We used a machine-learned model to estimate what the named method would give for every value below; these are not calculations or measurements. Some random noise has been added.

The interstitial-to-cluster binding energy obtained with surrogate HSE06 for the Zr interstitial added to the dopant-decorated vacancy Sb4V in germanium (remark: all defects neutral) is 1.8 eV.
When a complex of a single Sc atom replacing Al and a vacancy on the O sublattice at nearest-neighbour separation in Al2O3 (C2/m) is treated with surrogate HSE06, the binding energy (energy released when two neutral defects form a neutral pair) is about -0.1 eV.
For a system consisting of W at an interstitial site bound to a dopant-vacancy complex of composition BV in silicon, the surrogate HSE06 sequential binding energy (energy with which the preformed neutral cluster holds one further neutral interstitial) is 4.0 eV.
For the neutral-interstitial binding energy of an interstitial vanadium atom held at a vacancy decorated with four Al on adjacent substitutional sites in silicon, surrogate HSE06 yields 2.10 eV.
